These calculated values have been blurred a little, so none is exact.

Question: For N substituting for Ge or Si at the Si/Si<sub>0.75</sub>Ge<sub>0.25</sub>(001) interface (1.66×10¹⁴ per cm²) (remark: another sort of site lies lower; the alloy is an ordered stand-in; a nearly equal site gives another shift), what is the energy to move the dopant from the main interface site to the Si site in the third atomic layer of Si<sub>0.75</sub>Ge<sub>0.25</sub> in approximate r2SCAN meta-GGA? Answer: about 0.01 eV.
The approximate r²SCAN (Ansatz, on a learned potential's structure, mesh ang: 32) E<sub>seg</sub> per defect for a Σ19(116) grain boundary in W with substitutional S at the loose site is about -2.88 eV.
As for Ti-doped Pt at 500 K, the E<sub>seg</sub>,min with approximate r2SCAN meta-GGA comes out at about 0.00 eV.
Using approximate HSE06 hybrid DFT, we find that the impurity segregation energy (interface minus bulk Si<sub>0.5</sub>Ge<sub>0.5</sub>) for substitutional Ga on Ge or Si sites at the Si<sub>0.5</sub>Ge<sub>0.5</sub>/Ge(001) interface (1.55×10¹⁴ per cm²) (remark: the alloy is an ordered stand-in) is about -0.19 eV.
Approximate r2SCAN meta-GGA predicts the free energy of solute segregation to grain boundaries for Sn in Pt at 700 K to be -0.43 eV.
We report the approximate HSE06 hybrid DFT metastable (−2/−3) triple acceptor level below the conduction band for the F<sub>O</sub>–V<sub>Hf</sub> center in ordered Hf<sub>0.5</sub>Zr<sub>0.5</sub>O<sub>2</sub> (Pc, an ordered alloy) (remark: F_O–v_Hf can rearrange into a lower defect) as about 4.10 eV.
Our approximate HSE06 hybrid DFT estimate of the solute segregation energy ΔE<sub>seg</sub> referenced to a bulk-like site in Si for interstitial H at the Si/Si<sub>0.75</sub>Ge<sub>0.25</sub>(001) interface (1.66×10¹⁴ per cm²) (remark: the alloy is an ordered stand-in) is 0.0 eV.
Property: valence band offset ΔE<sub>v</sub> (positive if lower in Ag<sub>2</sub>BaS<sub>2</sub>); system: the hexagonal WS<sub>2</sub>(0001)/trigonal Ag<sub>2</sub>BaS<sub>2</sub>(0001) interface; approximate r²SCAN+rVV10 with HSE06 band edges value: -0.18 eV.
The table lists the approximate r²SCAN+rVV10 rigid work of separation for 1L MoSi<sub>2</sub>N<sub>4</sub> on an Ir(100) electrode as about 0.79 J m⁻².
